Estimates for ideal, clean interfaces

BaMg₂As₂ (101̄1) on top of BaGeO₃ (001) / ML-estimated r²SCAN+rVV10 / W_sep 0.6 J/m^2
VB₂ (101̄2) on top of ZnTe (110) / ML-estimated r²SCAN+rVV10 (remark: this method failed a lab check: work of separation) / W_sep 1.8 J/m^2